Machine-learning estimates, not calculations

Q: What does ML-hybrid DFT (HSE06) give for the silver-nickel pair (Ag$_{\mathrm{Si}}$–Ni$_{\mathrm{i}}$) in Si-I (remark: shallow levels aren't counted)?
A: The transition level below conduction band (0/-1) is 0.45 eV.

Q: What does ML-hybrid DFT (HSE06) give for the magnesium-oxygen pair (Mg$_{\mathrm{Hf}}$–O$_{\mathrm{i}}$) in ferroelectric orthorhombic HfO$_2$ (remark: shallow levels aren't counted)?
A: The transition level below conduction band (0/-2) is 4.42 eV.